These calculated values have been blurred a little, so none is exact.

The short answer is that the approximate r2SCAN+rVV10 with HSE06 band edges valence band offset of SbI3 with respect to GaS for the 2D heterostructure GaS/SbI3 (remark: this method failed a lab check: barrier for holes) is 0.41 eV.
For the 2D heterostructure WSi2N4/TiNBr (remark: unreliable, as it has next to no gap; this method failed a lab check: barrier for holes), approximate r2SCAN+rVV10 with HSE06 band edges gives the valence band offset of TiNBr with respect to WSi2N4 as -1.1 eV.
The approximate r2SCAN+rVV10 with HSE06 band edges number for the valence band offset of MoSeS with respect to Mo0.25W0.75Te2 of the 2D heterostructure Mo0.25W0.75Te2/MoSeS (remark: this method failed a lab check: barrier for holes) is about -1.68 eV.
Entry for PtSeS on Mo0.75W0.25S2 (remark: this method failed a lab check: barrier for holes): approximate r2SCAN+rVV10 with HSE06 band edges valence band offset of Mo0.75W0.25S2 with respect to PtSeS = 0.8 eV.
The approximate r2SCAN+rVV10 with HSE06 band edges result for the valence band offset of Bi2Te2S with respect to TiNBr of the 2D heterostructure TiNBr/Bi2Te2S (remark: unreliable, as it has next to no gap; this method failed a lab check: barrier for holes) is 1.48 eV.
For the 2D heterostructure BiI3/PtSTe (remark: this method failed a lab check: barrier for holes), the valence band offset of PtSTe with respect to BiI3 at the approximate r2SCAN+rVV10 with HSE06 band edges level of theory is about 2.01 eV.
Modelling the 2D heterostructure WSeTe/CdPSe3 (remark: this method failed a lab check: barrier for holes) with approximate r2SCAN+rVV10 with HSE06 band edges, one finds that the valence band offset of CdPSe3 with respect to WSeTe is about -1.61 eV.
Approximate r2SCAN+rVV10 with HSE06 band edges predicts the valence band offset of WSSe with respect to Sb2Te3 for the 2D heterostructure Sb2Te3/WSSe (remark: this method failed a lab check: barrier for holes) to be 0.2 eV.
Result for the 2D heterostructure MoSe2/MoS2 (remark: this method failed a lab check: barrier for holes), approximate r2SCAN+rVV10 with HSE06 band edges level, valence band offset of MoS2 with respect to MoSe2: about -0.6 eV.
Applied to BiITe on GaS (remark: this method failed a lab check: barrier for holes), approximate r2SCAN+rVV10 with HSE06 band edges gives the valence band offset of GaS with respect to BiITe as -1.1 eV.
Applied to WSe2 on PtSe2 (remark: this method failed a lab check: barrier for holes), approximate r2SCAN+rVV10 with HSE06 band edges gives the valence band offset of PtSe2 with respect to WSe2 as -0.74 eV.
The approximate r2SCAN+rVV10 with HSE06 band edges number for the valence band offset of HfSSe with respect to Mo0.25W0.75Te2 of the 2D heterostructure Mo0.25W0.75Te2/HfSSe (remark: unreliable, as it has next to no gap; this method failed a lab check: barrier for holes) is about -1.00 eV.
The short answer is that the approximate r2SCAN+rVV10 with HSE06 band edges valence band offset of PtTeSe with respect to Mo0.25W0.75Se2 for the 2D heterostructure Mo0.25W0.75Se2/PtTeSe (remark: this method failed a lab check: barrier for holes) is about -0.03 eV.
The value we adopt for the approximate r2SCAN+rVV10 with HSE06 band edges valence band offset of GeH with respect to PbFI of PbFI on GeH (remark: this method failed a lab check: barrier for holes) is 1.99 eV.
Note on the 2D heterostructure BiOBr/Bi2Se3 (remark: this method failed a lab check: barrier for holes): valence band offset of Bi2Se3 with respect to BiOBr with approximate r2SCAN+rVV10 with HSE06 band edges is 2.0 eV.
Applied to the 2D heterostructure MoS2/MoTeSe (remark: this method failed a lab check: barrier for holes), approximate r2SCAN+rVV10 with HSE06 band edges gives the valence band offset of MoTeSe with respect to MoS2 as 0.12 eV.
